# ML estimates for materials that may not exist (not first-principles results)

With ML-r2SCAN+rVV10, we obtain for CsORbSSeSi (space group C2/m) an effective mass of holes of 4.0 m0.

Calculations on As₁₀FeGa₇O₄₄Zn₇ (space group P6₃22) with ML-r2SCAN+U yield an effective mass of holes of 6.7 m0.

Calculations on AlF₆Rh (space group C2/m) with ML-r2SCAN+U yield an effective mass of holes of 8.6 m0.

With ML-r2SCAN+rVV10, we obtain for C₄H₆N₁₀ (space group P2₁/c) an effective mass of holes of 7.0 m0.

With ML-r2SCAN+rVV10, we obtain for CsS₃Th (space group C2/m) an effective mass of holes of 2.52 m0.

With ML-r2SCAN, we obtain for CaFrH₃ (space group Pm-3m) an effective mass of holes of 1.06 m0.

Calculations on ordered Ca₀.₅Sr₁.₅Si (space group Pmc2₁) with ML-r2SCAN yield an effective mass of holes of 0.63 m0.

Calculations on CaS₄Tl₂U (space group P2/m) with ML-r2SCAN+rVV10 yield an effective mass of holes of 1.99 m0.